Estimated by a model fitted to DFT

- SnO2 (space group P42/mnm), interstitial Br diffusion, rutile, charge +3: estimated r2SCAN activation energy for migration 1.24 eV